Estimated by a model fitted to DFT

SiC, vacancy-assisted La on C sites (with V_C) with charge +3, 4H / surrogate HSE06 / rate-limiting migration barrier 5.5 eV